Calculated results with some random noise added

According to approximate hybrid DFT (HSE06), the V_S–Ag_Zn center in zinc blende ZnS has a (+1/-1) transition level below the conduction band of 1.87 eV. At the approximate hybrid DFT (HSE06) level, the Ge_Zr–C_O center in monoclinic zirconium(IV) oxide [#14] shows a binding energy Eb for C_O•• + Ge_Zr× → (C_O–Ge_Zr)•• (positive means attraction) of 2.68 eV. According to approximate DFT (r2SCAN), Pt migration by the interstitial mechanism in Sc2O3 [Ia-3] (bixbyite, charge 0) has an energy barrier for three-dimensional migration of 1.41 eV. At the approximate hybrid DFT (HSE06) level, the V_O–P_Si center in low quartz (silicon(IV) oxide) shows a binding energy Eb for Fermi level in the middle of the gap (positive means attraction) of 0.73 eV. At the approximate hybrid DFT (HSE06) level, the Ti_Hf–Si_Hf center in monoclinic hafnium(IV) oxide (remark: Si_Hf–Ti_Hf(-4) may not be converged; some electrons of Si_Hf(-2) may be the host's own) shows a binding energy Eb for Si_Hf′′ + Ti_Hf′′ → (Si_Hf–Ti_Hf)′′′′ (positive means attraction) of 0 eV. According to approximate hybrid DFT (HSE06), the Si_La–F_O center in hexagonal lanthanum sesquioxide [#164] (remark: some electrons of F_O–Si_La(-5) may be the host's own; F_O–Si_La(-5) may not be converged; the host may rearrange around F_O–Si_La(-5)) has a (0/-5) transition level above the valence band of 4.54 eV. According to approximate hybrid DFT (HSE06), the Zn_In–Al_In center in bixbyite diindium trioxide [#206] has a (0/-1) acceptor level above the valence band of 1.18 eV. According to approximate hybrid DFT (HSE06), a V_S center in 2H-moly disulfide [#194] has a (0/-1) acceptor level above the valence band of 0.75 eV.